Properties predicted by machine learning (not simulated directly).

Within ML-r²SCAN+rVV10, P$_{3}$Zn$_{2}$Sb$_{2}$As$_{2}$ (#12) is found to have a resistivity scaling figure of merit ρλ for the best axis of 25.1 ×10⁻¹⁶ Ω m².